We used a machine-learned model to estimate what the named method would give for every value below; these are not calculations or measurements. Some random noise has been added.

When ZnO with S on the O sublattice sitting right next to Sb occupying one O site is treated with estimated HSE06, the complex binding energy (sum of the two neutral formation energies minus that of the neutral pair) is -0.37 eV.
Applied to the nearest-neighbour configuration of S at a site normally held by Ge and Bi on a host lattice site in Ge (Fd-3m), estimated HSE06 gives the pair binding strength (energy by which the neutral pair lies below its separate neutral constituents) as 1.0 eV.
Estimated r2SCAN predicts the energy of segregation (dopant at the optimal interface site minus dopant in the semiconductor) for C occupying one Si site sitting between the Ti film and the Si(110) surface (remark: an idealized interface) to be -3.0 eV.
The short answer is that the estimated r2SCAN bulk-to-interface transfer energy (dopant energy at the best interface site minus that in the semiconductor) for N occupying one Si site at the boundary between SiGe(001) and a film of amorphous La0.9Ga0.1O1.5 (remark: an idealized interface; a learned potential made the glass) is -1.3 eV.
The estimated HSE06 value of the defect binding energy (pair and separate parts all uncharged, positive means bound) for Sb substituting for C and substitutional Ag on the C site in adjacent positions in the diamond lattice is about 2.5 eV.
What does estimated r2SCAN+rVV10 give for the work of separation after relaxation of the Pd(111)/TiN(110) (rock salt structure) boundary decorated with 12.4 atoms/nm² of B (remark: this method has passed no lab check, and failed one on pairs that react)? about 3.7 J/m2.
The estimated r2SCAN+rVV10 data give the relaxed interfacial work of separation for the In(101)/CoSi2(110) (fluorite structure) junction incorporating N at a dose of 1.0e15 cm^-2 (remark: this method has passed no lab check, and failed one on pairs that react) as about 1.2 J/m2.
For a system consisting of the Ga vacancy with one vanadium atom in place of a host Ga atom as its nearest neighbour in Ga2O3 (C2/m), the estimated HSE06 pair binding energy (neutral charge states, negative if unbound) is about 5.09 eV.
For the Fe(110)/Al-ended γ-LiAlO2-type LiAlO2(101) interface with an amount of Mn equivalent to 3/4 ML (remark: this method failed a lab check: a work of adhesion's change between two substrates), estimated r2SCAN+rVV10 gives the interfacial work of separation (both surfaces relaxed, impurity retained by the one that binds it more strongly) as 1.92 J/m².
As for the Ti(0001)/LaScO3(010) (orthorhombic perovskite structure) stack with 0.62 ML of H between the layers (remark: not checked against measurements), the relaxed work of adhesion with estimated r2SCAN comes out at 1.94 J/m2.
With estimated HSE06, the defect-defect binding energy for SiGe, ordered as zinc blende (the real alloy is random) with substitutional Cr on the Ge site sitting right next to the Au interstitial (remark: all defects neutral) is 1.4 eV.
Q: What is the estimated r2SCAN minimum segregation energy (interface minus semiconductor interior, at the most favourable site) for the Ni interstitial at an interface site in the amorphous SiO1.22N0.52/SiGe(001) stack (remark: an idealized interface; a learned potential made the glass)? A: about -0.6 eV.
[estimated r2SCAN] The interfacial dopant segregation energy for an interface between Sr (fcc) and SiGe(001) containing the Mg-on-Si substitution (remark: an idealized interface) is about -1.8 eV.
In this work, the pair binding energy (energy of the isolated neutral defects minus that of the neutral pair) for vanadium occupying one Hf site with the B-on-Hf substitution as its nearest neighbour in monoclinic HfO2 at the estimated HSE06 level is 4.1 eV.
Checked the estimated HSE06 neutral-pair binding energy (positive when the pair is more stable than its separate neutral parts) for the first-neighbour pair formed by the Al_Ti substitutional defect and a single Si atom replacing O in TiO2 (I41/amd) and got 0.9 eV.
